Surrogate-model predictions

Within ML-r2SCAN+rVV10, cubic Ir2P (110) on cubic Pd (110) is found to have a separation work of 4.11 J m-2. orthorhombic RuP2 (010) on tetragonal PbClF (001) was studied in ML-r2SCAN+rVV10, where its separation work equals 0.28 J m-2. Within ML-r2SCAN+rVV10, P4/mbm V3B2(100) on Pmc21 InGaN2(100) [wurtzite (11-20)] (remark: this method failed a lab check: work of separation) is found to have a separation work of 4.17 J m-2. Within ML-r2SCAN+rVV10, orthorhombic TiGe2 (001) on hexagonal LaSeF (0001) (remark: this method failed a lab check: work of separation) is found to have a separation work of 1.15 J m-2. Within ML-r2SCAN+rVV10, monoclinic NbSe3 (001) on rhombohedral CdCN2 (01-12) (remark: this method failed a lab check: work of separation) is found to have a separation work of 0.56 J m-2. Within ML-r2SCAN+rVV10, cubic HfB12 (110) on monoclinic Te2O5 (001) (remark: this method failed a lab check: work of separation) is found to have a separation work of 2.37 J m-2. Within ML-r2SCAN+rVV10, hexagonal Pd2Si (10-10) on trigonal BeF2 (10-11) (remark: this method failed a lab check: work of separation) is found to have a separation work of 0.51 J m-2. tetragonal In (110) on orthorhombic ZrO2 (100) was studied in ML-r2SCAN+rVV10 (remark: this method failed a lab check: work of separation), where its separation work equals 0.42 J m-2. cubic NdSe (100) on tetragonal V8N (100) was studied in ML-r2SCAN+rVV10, where its separation work equals 2.47 J m-2. orthorhombic NiSi (111) on tetragonal RuO2 (110) was studied in ML-r2SCAN+rVV10, where its separation work equals 2.62 J m-2. Within ML-r2SCAN+rVV10, orthorhombic MoP2 (021) on trigonal ZrSe2 (0001) (remark: this method failed a lab check: work of separation) is found to have a separation work of 0.44 J m-2. Within ML-r2SCAN+rVV10, cubic Cu (100) on hexagonal SrAgP (0001) (remark: this method failed a lab check: work of separation) is found to have a separation work of 1.95 J m-2. tetragonal Nb3Si2 (110) on hexagonal Be (0001) was studied in ML-r2SCAN+rVV10, where its separation work equals 3.67 J m-2. cubic PrCd (111) on orthorhombic BaPd (010) was studied in ML-r2SCAN+rVV10, where its separation work equals 1.25 J m-2. Within ML-r2SCAN+rVV10, P63mc Ru7B3(10-10) on R3m GeTe(11-20) (remark: this method failed a lab check: work of separation) is found to have a separation work of 2.38 J m-2. Within ML-r2SCAN+rVV10, orthorhombic YGe3 (010) on orthorhombic ScGe2 (001) is found to have a separation work of 2.09 J m-2. Within ML-r2SCAN+rVV10, cubic Cu3TaSe4 (110) on cubic KBr (100) is found to have a separation work of 0.38 J m-2. tetragonal Ir3Si (001) on tetragonal CaGeN2 (110) was studied in ML-r2SCAN+rVV10 (remark: this method failed a lab check: work of separation), where its separation work equals 2.66 J m-2. Pm-3m VIr3(111) on P63/mmc MoS2(0001) was studied in ML-r2SCAN+rVV10 (remark: this method failed a lab check: work of separation), where its separation work equals 1.69 J m-2. Within ML-r2SCAN+rVV10, tetragonal NbP (001) on cubic CdSe (110) (remark: this method failed a lab check: work of separation) is found to have a separation work of 2.09 J m-2. tetragonal TaRu (111) on monoclinic Y2Si2O7 (110) was studied in ML-r2SCAN+rVV10 (remark: this method failed a lab check: work of separation), where its separation work equals 1.86 J m-2. hexagonal Ti5Si3 (0001) on cubic CdF2 (111) was studied in ML-r2SCAN+rVV10 (remark: this method failed a lab check: work of separation), where its separation work equals 1.92 J m-2. Within ML-r2SCAN+rVV10, tetragonal Mo5Ge3 (110) on cubic Ca (111) is found to have a separation work of 2.31 J m-2. hexagonal Er (10-11) on hexagonal WS2 (0001) was studied in ML-r2SCAN+rVV10 (remark: this method failed a lab check: work of separation), where its separation work equals 1.63 J m-2. Within ML-r2SCAN+rVV10, cubic Na2S (111) on orthorhombic RbO (001) is found to have a separation work of 0.22 J m-2. Within ML-r2SCAN+rVV10, cubic VN (100) on tetragonal BaMoO4 (101) (remark: this method failed a lab check: work of separation) is found to have a separation work of 0.49 J m-2. cubic YIr2 (100) on tetragonal Hf5Te4 (110) was studied in ML-r2SCAN+rVV10, where its separation work equals 2.41 J m-2. Within ML-r2SCAN+rVV10, tetragonal In (110) on cubic ZnTe (100) (remark: this method failed a lab check: work of separation) is found to have a separation work of 0.65 J m-2. Within ML-r2SCAN+rVV10, rhombohedral Sb (0001) on hexagonal Zn (0001) is found to have a separation work of 0.57 J m-2. Within ML-r2SCAN+rVV10, hexagonal NbGe2 (10-10) on hexagonal Hf5Ge3 (10-10) is found to have a separation work of 3.51 J m-2. Within ML-r2SCAN+rVV10, trigonal ZrS2 (0001) on rhombohedral NaRhO2 (0001) is found to have a separation work of 0.94 J m-2. tetragonal TaP (101) on hexagonal Hf (10-11) was studied in ML-r2SCAN+rVV10, where its separation work equals 5.21 J m-2.